Estimates from a network trained on simulations for possibly hypothetical materials:

We ran ML-DFT (r2SCAN) on Gd2Zn(SO4)2(TeO3)2 [P-1] and found that its hole mass is 6.7 m_e.
We ran ML-DFT (r2SCAN) on Ge5 Sc3 [P-62m, No. 189] and found that its formation energy is -0.61 eV per atom.
We ran ML-r2SCAN+rVV10 on glassy Si0.45W0.3Ge0.13Ti0.12O2.3 (remark: a learned potential made the glass) and found that its formation energy is -2.54 eV/atom.
We ran ML-DFT (r2SCAN) on Ag3 Cu1 Mn4 [Im-3m, No. 229] and found that its shear modulus is 37.5 GPa.
When the O13 Sr2 Ti6(100) surface [C2/m, No. 12] (from the bulk band edges) is calculated with ML-hybrid DFT (HSE06), the ionization potential is 3.51 eV.
When V3Pt on Si(110), with segregated Se is calculated with ML-DFT (r2SCAN), the interface energy is 0.43 J/m².
We ran ML-DFT (r2SCAN) on the Mg4 Se5 Zn1(114) surface [I-4m2, No. 119] and found that its surface energy is 0.55 J/m².
When glassy In0.67Zn0.14Ge0.12Sn0.07O1.525 is calculated with ML-r2SCAN+rVV10 (remark: a learned potential made the glass), the Young's modulus is 104 GPa.